Machine-learning estimates, not calculations

Q: What does ML-r2SCAN+rVV10 give for hexagonal Ru₂B₃(101̄2) grown on tetragonal GeO₂(100) (remark: this method failed a lab check: work of separation)?
A: The work of separation is 1.6 J/m².

Task: estimate the ML-r2SCAN+rVV10 result for the K-terminated cubic perovskite-structured KMgF₃(001)–RuAl(110) interface (remark: this method failed a lab check: a work of adhesion's change between two substrates).
Answer: work of separation 0.2 J/m²

Task: estimate the ML-r2SCAN+rVV10 result for Fddd Ag2SeO4(011) on Amm2 BaTiO3(010).
Answer: work of separation 1.3 J/m²

Q: What does ML-r2SCAN+rVV10 give for bcc V(110) grown on hexagonal ZrNi₃(101̄0)?
A: The work of separation is 5 J/m².

Q: What does ML-r2SCAN+rVV10 give for cubic TaIr₃(100) grown on orthorhombic IrGe(011)?
A: The work of separation is 4.1 J/m².

Task: estimate the ML-r2SCAN+rVV10 result for marcasite-type NiSb₂(101) grown on trigonal TiSe₂(0001).
Answer: work of separation 0.4 J/m²

Q: What does ML-r2SCAN+rVV10 give for orthorhombic Cu₃Sn(100) grown on fcc Th(111)?
A: The work of separation is 2.5 J/m².

Q: What does ML-r2SCAN+rVV10 give for L12 ThRh₃(100) grown on Chevrel-phase Mo₃Te₄(011̄2)?
A: The work of separation is 2.5 J/m².

Q: What does ML-r2SCAN+rVV10 give for CsCl-type SmRh(100) grown on CsCl-type TmTl(110)?
A: The work of separation is 3.1 J/m².

Q: What does ML-r2SCAN+rVV10 give for tetragonal Rb₂CaH₄(001) grown on hexagonal SrCuAs(101̄0)?
A: The work of separation is 0.8 J/m².

Q: What does ML-r2SCAN+rVV10 give for the antifluorite-structured Li₂O(111)–La(001) interface (remark: this method failed a lab check: a work of adhesion's change between two substrates)?
A: The work of separation is 0.5 J/m².

Task: estimate the ML-r2SCAN+rVV10 result for β-Ta₂N(0001) grown on trigonal CaMg₂Sb₂(0001) (remark: this method failed a lab check: work of separation).
Answer: work of separation 2 J/m²

Q: What does ML-r2SCAN+rVV10 give for fcc Cu(100) grown on tetragonal PrOCl(001) (remark: this method failed a lab check: work of separation)?
A: The work of separation is 0.5 J/m².

Task: estimate the ML-r2SCAN+rVV10 result for L12 Ni₃Si(110) grown on cubic Ca(111).
Answer: work of separation 3.2 J/m²

Task: estimate the ML-r2SCAN+rVV10 result for the lithiophosphate-structured Li₃PO₄(010)–Al(001) interface (remark: this method failed a lab check: a work of adhesion's change between two substrates).
Answer: work of separation 0.5 J/m²

Q: What does ML-r2SCAN+rVV10 give for fcc Au(110) grown on hexagonal LaSeF(101̄0) (remark: this method failed a lab check: work of separation)?
A: The work of separation is 0.6 J/m².